Machine-learning estimates, not calculations

crystal  functional  remark  work of separation [J m-2]
Mo2N(001) on a Cu3Au(100) substrate  ML-predicted r2SCAN+rVV10  -  3.11
NbRh3(100) on a Sc2S3(001) substrate  ML-predicted r2SCAN+rVV10  this method failed a lab check: work of separation  1.94
P-3m1 Pr2O3(0001) on F-43m SiC(111)A  ML-predicted r2SCAN+rVV10  -  2.41
ScNi2(111) on a ZrSiS(001) substrate  ML-predicted r2SCAN+rVV10  -  2
WB(001) on a trigonal La2O3(01-11) substrate  ML-predicted r2SCAN+rVV10  this method failed a lab check: work of separation  1.31
Ta5B6(010) on a PdGe(101) substrate  ML-predicted r2SCAN+rVV10  -  3.22
Zr5Al3C(10-10) on a HfIr3(100) substrate  ML-predicted r2SCAN+rVV10  -  5.89
PtTe2(0001) on a Sr4As2O(001) substrate  ML-predicted r2SCAN+rVV10  this method failed a lab check: work of separation  0.64
Sr(111) in contact with TaSi2(0001)  ML-predicted r2SCAN+rVV10  this method has passed no lab check, and failed one on pairs that react  1.93
YPtSb(100) on a LiC(101) substrate  ML-predicted r2SCAN+rVV10  -  0.92
P4/mbm Hf3Si2(110) on F-43m BeSe(110)  ML-predicted r2SCAN+rVV10  this method failed a lab check: work of separation  2.07
In(110) on a TaP(001) substrate  ML-predicted r2SCAN+rVV10  -  3.29
Fe(110) in contact with LaOCl(001)  ML-predicted r2SCAN+rVV10  this method failed a lab check: a work of adhesion's change between two substrates  0.69
GdScO3(100) on an ilmenite-type CaSnO3(10-14) substrate  ML-predicted r2SCAN+rVV10  -  2.47
VIr3(100) on a Cu6Sn5(001) substrate  ML-predicted r2SCAN+rVV10  -  4.13
MgTe(10-10) on a Na2Te(111) substrate  ML-predicted r2SCAN+rVV10  -  0.39